crystalline Ti3TaC4 on amorphous Al2O3 with 2 O/nm² between them
functional: ML-r2SCAN
remark: a learned potential made the glass
unrelaxed interfacial separation energy per unit area: 2.65 J/m2

Ca3Ti/HfSiO4
functional: ML-r2SCAN
remark: a learned potential made the glass
unrelaxed interfacial separation energy per unit area: 2.95 J/m2

FeMo/Al2O3
functional: ML-r2SCAN
remark: a learned potential made the glass
unrelaxed interfacial separation energy per unit area: 2.32 J/m2

SnSi3/ZrO2
functional: ML-r2SCAN
remark: a learned potential made the glass
unrelaxed interfacial separation energy per unit area: 1.51 J/m2